Surrogate-model predictions

Ru2Si(001)/Ag3Sn(100); ML-r2SCAN+rVV10; work of separation: 2.4 J m⁻²
Mo3Si(110)/TiSi2(021) [Cmcm]; ML-r2SCAN+rVV10; work of separation: 4.59 J m⁻²
Fd-3m LaMg2(111) on Pbcn W2C(101); ML-r2SCAN+rVV10; work of separation: 3.32 J m⁻²
Ti2AlN(0001)/Be2C(111); ML-r2SCAN+rVV10 (remark: this method failed a lab check: work of separation); work of separation: 4.09 J m⁻²
Sb(0001) on TaN-ended Ta2N(11−21) (ε-Fe2N structure); ML-r2SCAN+rVV10 (remark: this method has passed no lab check, and failed one on pairs that react); work of separation: 1.77 J m⁻²
P6/mmm ZrB2(10-11) on F-43m ZnTe(100); ML-r2SCAN+rVV10 (remark: this method failed a lab check: work of separation); work of separation: 1.31 J m⁻²
C-ended WC(0001)–Nb(110) interface; ML-r2SCAN+rVV10 (remark: this method has passed no lab check, and failed one on pairs that react); work of separation: 7.92 J m⁻²
TiRu(100)/TaNi3(010); ML-r2SCAN+rVV10; work of separation: 6.11 J m⁻²
Pnna GeAsSe(001) on Fm-3m RbBr(100); ML-r2SCAN+rVV10; work of separation: 0.22 J m⁻²
P4/mmm MnIr(110) on Fm-3m Ar(111); ML-r2SCAN+rVV10 (remark: this method failed a lab check: work of separation); work of separation: 0.24 J m⁻²
Al(111)/ZrSe2(0001); ML-r2SCAN+rVV10 (remark: this method failed a lab check: work of separation); work of separation: 0.55 J m⁻²
Pd(110)/Pd7Se2(001); ML-r2SCAN+rVV10; work of separation: 2.95 J m⁻²
P6222 NbSi2(10-10) on Pm-3m PaIr3(110); ML-r2SCAN+rVV10; work of separation: 4.94 J m⁻²
Hf2S(0001)/Bi2Te3(0001); ML-r2SCAN+rVV10 (remark: this method failed a lab check: work of separation); work of separation: 1.85 J m⁻²
CsH(110)/ScPdSb(110); ML-r2SCAN+rVV10; work of separation: 1.28 J m⁻²
TiAl3(001)/CuAlTe2(001); ML-r2SCAN+rVV10 (remark: this method failed a lab check: work of separation); work of separation: 1.79 J m⁻²